Surrogate-model predictions

Crystal; Space group; System; Method; Result
elemental silicon; -; complex formed by a substitutional N atom and a vanadium interstitial defect; ML-HSE06; binding energy E_b (positive means attraction) for neutral pair from neutral constituents 2.32 eV
InGaZnO4; P2/m; Ba on Ga's site next to W on Ga's site, an ordered alloy; ML-predicted HSE06; binding energy E_b (positive means attraction) for (Ba_Ga–W_Ga)^{1+} from Ba_Ga^{1-} + W_Ga^{2+} 0.76 eV
zircon-type hafnium orthosilicate; -; complex formed by O-site P and a Cl interstitial defect; estimated HSE06; binding energy E_b (positive means attraction) for (P_O–Cl_i)^{2+} from P_O^{1+} + Cl_i^{1+} 1.8 eV
zinc(II) oxide; -; complex formed by a Co interstitial defect and a H interstitial defect; surrogate HSE06; binding energy E_b (positive means attraction) for (Co_i–H_i)^{0} from Co_i^{1+} + H_i^{1+} + 2 e⁻ -0.33 eV
gallium(III) nitride; -; complex formed by Ga-site Al and a Co interstitial defect; ML-HSE06; binding energy E_b (positive means attraction) for Fermi energy at mid-gap 0 eV
4H-SiC; P63mc; Ti on Si's site next to Ti on Si's site; ML-estimated HSE06; binding energy E_b (positive means attraction) for neutral pair from neutral constituents 0.11 eV
boron nitride; F-43m; complex formed by B-site Ga and a Na interstitial defect; ML-predicted HSE06; binding energy E_b (positive means attraction) for (Ga_B–Na_i)^{0} from Ga_B^{0} + Na_i^{0} 1.11 eV
m-hafnium dioxide; -; complex formed by Hf-site B and Hf-site Sc; ML-estimated HSE06; binding energy E_b (positive means attraction) for neutral pair from neutral constituents 1.1 eV
HfZrO4; Pc; Ca on Zr's site next to Te on O's site, an ordered alloy; ML-HSE06; binding energy E_b (positive means attraction) for neutral pair from neutral constituents 3.02 eV
β-gallia; C2/m; complex formed by a Ga interstitial and a N interstitial defect; ML-HSE06; binding energy E_b (positive means attraction) for neutral pair from neutral constituents 2.73 eV
wurtzite AlN; P63mc; Re on Al's site next to Sb on Al's site; ML-estimated HSE06; binding energy E_b (positive means attraction) for (Re_Al–Sb_Al)^{4+} from Re_Al^{2+} + Sb_Al^{2+} -1.89 eV
bixbyite indium sesquioxide; Ia-3; complex formed by In-site Re and In-site Y; ML-estimated HSE06; binding energy E_b (positive means attraction) for (Re_In–Y_In)^{2+} from Re_In^{2+} + Y_In^{0} 0.1 eV
cubic yttrium(III) oxide; Ia-3; complex formed by O-site N and O-site Se; ML-predicted HSE06; binding energy E_b (positive means attraction) for (N_O–Se_O)^{4+} from N_O^{2+} + Se_O^{2+} 1.19 eV
rutile titania; P42/mnm; complex formed by a Li interstitial defect and a N interstitial defect; ML-predicted HSE06; binding energy E_b (positive means attraction) for (Li_i–N_i)^{3+} from Li_i^{1+} + N_i^{2+} 0.07 eV
zinc-blende Si0.5Ge0.5; -; complex formed by Si-site B and Ge-site La, an ordered alloy; ML-predicted HSE06; binding energy E_b (positive means attraction) for (B_Si–La_Ge)^{1+} from B_Si^{1-} + La_Ge^{1+} + h⁺ 1.05 eV
zircon (ZrSiO4); -; complex formed by Si-site As and Zr-site Y; ML-HSE06; binding energy E_b (positive means attraction) for (As_Si–Y_Zr)^{1+} from As_Si^{1+} + Y_Zr^{0} 0.15 eV
alpha-Al2O3; R-3c; Cd on Al's site next to a vacancy of Al; ML-HSE06; binding energy E_b (positive means attraction) for (Cd_Al–Vac_Al)^{2+} from Cd_Al^{0} + Vac_Al^{2+} 0.55 eV
gallium(III) phosphide; -; complex formed by Ga-site Be and a C interstitial defect; ML-HSE06; binding energy E_b (positive means attraction) for neutral pair from neutral constituents 1.93 eV
indium(III) phosphide; -; complex formed by In-site As and P-site Se; estimated HSE06; binding energy E_b (positive means attraction) for (As_In–Se_P)^{1+} from As_In^{0} + Se_P^{1+} 0.59 eV
2H-MoS2; P63/mmc; Al on Mo's site next to P on S's site; surrogate HSE06; binding energy E_b (positive means attraction) for (Al_Mo–P_S)^{0} from Al_Mo^{1-} + P_S^{1-} + 2 h⁺ 0.5 eV
diamond (carbon); -; complex formed by a substitutional F atom and a substitutional Se atom; surrogate HSE06; binding energy E_b (positive means attraction) for (F_C–Se_C)^{1+} from F_C^{0} + Se_C^{1+} 5.38 eV
beta-Si3N4; P63/m; I on N's site next to Sn on Si's site; ML-estimated HSE06; binding energy E_b (positive means attraction) for (I_N–Sn_Si)^{0} from I_N^{0} + Sn_Si^{0} 2.01 eV
rutile stannic oxide; P42/mnm; complex formed by O-site F and O-site S; ML-HSE06; binding energy E_b (positive means attraction) for (F_O–S_O)^{7+} from F_O^{1+} + S_O^{6+} -1.29 eV
A-type lanthanum(III) oxide; -; complex formed by La-site Ge and La-site Sn; estimated HSE06; binding energy E_b (positive means attraction) for (Ge_La–Sn_La)^{4-} from Ge_La^{3-} + Sn_La^{1-} 0.23 eV
m-zirconium oxide; -; complex formed by Zr-site Fe and Zr-site Ta; ML-predicted HSE06; binding energy E_b (positive means attraction) for (Fe_Zr–Ta_Zr)^{2+} from Fe_Zr^{1+} + Ta_Zr^{1+} -0.11 eV
CuAu-type In0.5Ga0.5As; -; complex formed by In-site Hf and Ga-site W, an ordered alloy; estimated HSE06; binding energy E_b (positive means attraction) for Fermi energy at the conduction band edge -0.2 eV
cuprite (dicopper oxide); -; complex formed by O-site Cl and Cu-site Y; ML-predicted HSE06; binding energy E_b (positive means attraction) for (Cl_O–Y_Cu)^{1+} from Cl_O^{1-} + Y_Cu^{2+} 1.28 eV
ceria (CeO2); Fm-3m; interstitial C next to interstitial Na; ML-estimated HSE06; binding energy E_b (positive means attraction) for Fermi energy at mid-gap -0.17 eV
gallium(III) arsenide; -; complex formed by As-site S and Ga-site Sc; surrogate HSE06; binding energy E_b (positive means attraction) for (S_As–Sc_Ga)^{1+} from S_As^{1+} + Sc_Ga^{0} 0.28 eV